A fitted model's guesses for possibly hypothetical materials (not simulated directly).

ML-r2SCAN+rVV10 run on CoAl₂O₄ (111)/KF (100) interface finished: interface dipole = 2.99 eV
ML-DFT-r2SCAN run on Ti₃Al₅Zn₁₂Ga₁₀ (space group P3̄1m) finished: reflectance (550 nm) = 66.5 %
ML-DFT-r2SCAN run on CuTaF8 (space group Cmcm) finished: r2SCAN gap without the coupling = 1.73 eV
ML-DFT-r2SCAN run on Sr₈Sc₄Ga₄O₁₉ (space group Cm), neutral Sr vacancy defect (Vac_Sr), under strontium-rich conditions finished: change of net moment = 0.00 μB
ML-r2SCAN+U run on NiSn(BiO₃)₂ (space group R3̄), absolute temperature 300 K finished: frequency below which heat is carried (50%) = 45.5 cm-1
ML-r2SCAN with HSE06 band edges run on 6H-SiC (0001)/ScB₁₂ interface (remark: this method failed a lab check) finished: hole barrier = 1.91 eV
ML-DFT-r2SCAN run on CaCdSnO4 (space group Imma) finished: estimated least direct gap slope with log volume = -4.15 eV
ML-r2SCAN shifted to the HSE06 gap+SOC run on Pb₂CdO₂Br₂ (space group I4̄2d) finished: birefringence at 589 nm = 0.051